These calculated values have been blurred a little, so none is exact.

Approximate r²SCAN+rVV10 with HSE06 band edges predicts the VBO (bottom layer relative to the top layer) for 1L-HfSSe/1L-arsenene (remark: this method failed a lab check: barrier for holes) to be 0.57 eV.
The lowest energy found relative to the nearest-neighbour configuration for defects 3.42 Å apart in charge state 0 that approximate r2SCAN assigns to the Y_Ge-F_O complex in quartz-type germania is about 1.53 eV.
Checked the approximate r2SCAN lowest energy found relative to the nearest-neighbour configuration for defects 3.3 Å apart in charge state 0 for the F_O-Al_Si complex in hafnium silicate (I4_1/amd) and got 0.9 eV.
Approximate r2SCAN predicts the lowest energy found relative to the nearest-neighbour configuration for defects 4.27 Å apart in charge state -1 for the Nb_Zr-C_O complex in baddeleyite (zirconium dioxide) to be about 1.0 eV.
The short answer is that the approximate r2SCAN barrier to long-range migration in three dimensions for diffusion of interstitial F in fluorite-type nickel disilicide is about 1.07 eV.
Approximate HSE06 | the Mg_Ti-Mg_Ti complex in antiferrodistortive STO (remark: sensitive to the host's soft mode; the perfect host can distort, which the reference lacks; the host may rearrange around Mg_Ti–Mg_Ti(-2)) | metastable (-1/-2) level's depth below the conduction band minimum | about 2.3 eV
With exchange and correlation described by approximate HSE06, the migration barrier height along [0 1 0] for diffusion of interstitial Pt in θ-aluminum oxide (q = 0) is 0.60 eV.
Property: association energy (neutral defects, positive means attraction); system: the Ta_W-N_Se complex in 2H-tungsten diselenide; approximate HSE06 value: about 0.39 eV.
If approximate HSE06 is used for Mg migration by the interstitial mechanism in Y2O3 (Ia-3, bixbyite, charge +2), the resulting barrier to long-range migration in three dimensions is 1.05 eV.
